Please note that all values here are machine-learned estimates of the indicated method's results, not actual calculations or measurements. Some random noise has been added.

Going by ML-estimated r2SCAN+rVV10, the relaxed separation work for zinc blende-type SiC(110) coated with TiN(001), with a sheet density of 1.1e15 Al atoms per cm² at the boundary (remark: this method failed its lab check) should be 1.8 J/m².
The relaxed film-substrate work of separation for the RuAl(110)/β-YF3-type YF3(111) junction incorporating Mn at an areal density of 6.7 nm^-2 (remark: not checked against measurements), according to ML-estimated r2SCAN, is 1.1 J/m2.
If ML-estimated r2SCAN+rVV10 is used for β-silicon nitride-type Si3N4(0001) covered first with an amount of C equivalent to 0.57 ML and then with Re(0001) (remark: this method failed its lab check), the resulting interfacial work of separation is about 3.3 J/m2.
The relaxed interfacial work of separation for a film of Ru(0001) on Zr-ended CaZrO3(010) (orthorhombic perovskite structure) with F impurities at 9.4e14 cm⁻² at the interface (remark: this method failed a lab check: a work of adhesion's change between two substrates), according to ML-estimated r2SCAN+rVV10, is about 2.0 J/m².
ML-estimated r2SCAN predicts the relaxed separation work for Cu(001) deposited over 9.1 atoms/nm² of Cr on ruthenium diboride-type RuB2(110) (remark: not checked against measurements) to be 3.7 J/m2.
Turning to Pd(001) on corundum-type Al2O3(11-20) with B at 12.6 atoms per nm² trapped beneath the film (remark: this method failed a lab check: a work of adhesion's change between two substrates), the ML-estimated r2SCAN+rVV10 film-substrate work of separation (including relaxation, with the impurity remaining on the surface where it is more stable) amounts to 1.0 J/m².
ML-estimated r2SCAN puts the work of separation (relaxed separated slabs minus the joined interface, per unit area, with the impurity on its preferred side) for TiN(001) on HfO2(100) (polar orthorhombic hafnia structure) with an amount of F equivalent to 1/3 ML between them (remark: not checked against measurements) at 0.9 J/m².
The ML-estimated r2SCAN+rVV10 functional places the work of adhesion (energy per area to part the interface into relaxed surfaces, leaving the impurity where the energy is lower) for ZrO2(-111) (baddeleyite structure) covered first with S at 13.5 atoms per nm² and then with Re(0001) (remark: this method failed a lab check: a work of adhesion's change between two substrates) at 0.40 J/m².
With the ML-estimated r2SCAN functional, the relaxed interfacial work of separation for the W(110)/rock salt-type TiC(110) interface after the addition of 6.9 atoms of F per square nanometre (remark: not checked against measurements) works out to about 1.34 J/m2.
